None of the values below was calculated or measured; each is a machine-learned estimate of what the named method would yield. Some random noise has been added.

In the case of the Ag_Ge substitutional defect and the Sr-on-Ge substitution in adjacent positions in the germanium lattice, the defect-pair binding energy (all species neutral, positive for attraction) from ML-predicted HSE06 is about 2.0 eV.
Result for the first-neighbour pair formed by an interstitial C atom and Zn at a site normally held by Ge in SiGe (F-43m), ML-predicted HSE06 level, binding energy (energy released when two neutral defects form a neutral pair): 1.56 eV.
Estimated complex binding energy (sum of the two neutral formation energies minus that of the neutral pair) for Sc occupying one Ge site with a single N interstitial as its nearest neighbour in SiGe, ordered as zinc blende (the real alloy is random) (ML-predicted HSE06): 1.98 eV.
This section concerns a pair of adjacent defects in Si comprising interstitial Pt and Co at a site normally held by Si, whose neutral-state binding energy in ML-predicted HSE06 is 1.6 eV.
Here the defect-pair binding energy (all species neutral, positive for attraction) for the C_i defect and interstitial Na on neighbouring sites in SiGe, ordered as zinc blende (the real alloy is random) is given by ML-predicted HSE06 as about 0.89 eV.
At the ML-predicted HSE06 level, the binding energy for a pair of adjacent defects in SiGe comprising substitutional vanadium on the Si site and Sc substituting for Si (remark: all defects neutral) is 1.3 eV.
ML-predicted HSE06 puts the pair binding energy for SiGe, ordered as zinc blende (the real alloy is random) containing Cd on the Ge sublattice and the B interstitial as nearest neighbours (remark: all defects neutral) at 1.5 eV.
Note that the ML-predicted HSE06 trapping energy (energy released when the neutral cluster binds one more neutral interstitial) for an interstitial Na atom held at a cluster of four C substituted next to a vacancy in germanium is 3.78 eV.
Evaluating the binding energy (separated minus paired, all defects neutral) for SiGe, ordered as zinc blende (the real alloy is random) containing the Hf-on-Si substitution and substitutional Ni on the Ge site as nearest neighbours with ML-predicted HSE06 gives 1.6 eV.
Within ML-predicted HSE06, the binding energy (neutral pair relative to its separate neutral parts, positive if bound) for substitutional Ta on the Si site and one Ta atom in an interstitial position in adjacent positions in the SiGe, ordered as zinc blende (the real alloy is random) lattice comes to about 1.8 eV.
